Machine-learning estimates, not calculations

## Fm-3m ZrN(100) on Pmc21 InGaN2(010) [wurtzite (10-10)]
ML-r2SCAN+rVV10 results
remark: this method failed a lab check: work of separation
ideal work of separation: 2.1 J m-2

## rhombohedral Bi2Te3(0001) grown on rhombohedral NaErS2(0001)
ML-r2SCAN+rVV10 results
ideal work of separation: 0.3 J m-2

## Ru(0001) bonded to N-terminated Ti3AlN(001)
ML-r2SCAN+rVV10 results
remark: this method has passed no lab check, and failed one on pairs that react
ideal work of separation: 4.5 J m-2

## orthorhombic CaZrO3(001) grown on cubic YNiBi(110)
ML-r2SCAN+rVV10 results
ideal work of separation: 1.1 J m-2

## hexagonal MoN(10-10) grown on trigonal MgBe2N2(10-11)
ML-r2SCAN+rVV10 results
remark: this method failed a lab check: work of separation
ideal work of separation: 1.4 J m-2

## V(110) bonded to YAlO3(001)
ML-r2SCAN+rVV10 results
remark: this method failed a lab check: a work of adhesion's change between two substrates
ideal work of separation: 2.5 J m-2

## L12 NbIr3(110) grown on cubic CoGa(111)
ML-r2SCAN+rVV10 results
ideal work of separation: 4.6 J m-2

## orthorhombic Al4CO4(110) grown on orthorhombic SrCaGe(100)
ML-r2SCAN+rVV10 results
ideal work of separation: 1.5 J m-2

## tetragonal ZrH2(101) grown on tetragonal AgGaS2(103)
ML-r2SCAN+rVV10 results
remark: this method failed a lab check: work of separation
ideal work of separation: 1.4 J m-2

## B2 TiTc(100) grown on bcc W(100)
ML-r2SCAN+rVV10 results
ideal work of separation: 8.9 J m-2

## D03 Fe3Si(110) grown on monoclinic MoO2(010)
ML-r2SCAN+rVV10 results
ideal work of separation: 2.3 J m-2

## P6/mmm YGa2(10-11) on P6/mmm YSi2(10-11)
ML-r2SCAN+rVV10 results
ideal work of separation: 2.2 J m-2

## orthorhombic PtSi(101) grown on hexagonal Y5Ge3(0001)
ML-r2SCAN+rVV10 results
ideal work of separation: 3.1 J m-2

## orthorhombic Pd2B(101) grown on cubic BP(110)
ML-r2SCAN+rVV10 results
remark: this method failed a lab check: work of separation
ideal work of separation: 1.8 J m-2

## CaCu5-type YCo5(10-10) grown on tetragonal MoO2(001)
ML-r2SCAN+rVV10 results
ideal work of separation: 2.7 J m-2

## tetragonal Ta2B(101) grown on tetragonal Sr2ZnN2(001)
ML-r2SCAN+rVV10 results
remark: this method failed a lab check: work of separation
ideal work of separation: 2.8 J m-2